Task: estimate the ML-r2SCAN result for Cu2In3 intermetallic [P-3m1, No. 164].
Answer: F_vib(200 K) -13 meV/atom

Task: estimate the ML-r2SCAN result for the yttrium antimonide YSb [Pm-3m, No. 221].
Answer: imaginary part of the dielectric constant due to interband transitions at 1.25 eV 12

Q: What does ML-r2SCAN+rVV10 shifted to the HSE06 gap give for C12Na13O9Rb [P-1, No. 2]?
A: The optical absorption edge at 10 μm⁻¹ (direct transitions only) is 4.4 eV.

Task: estimate the ML-r2SCAN result for Sr3Mg3Sc2B4O15 [P-1, No. 2].
Answer: cell volume per atom 11 Å³/atom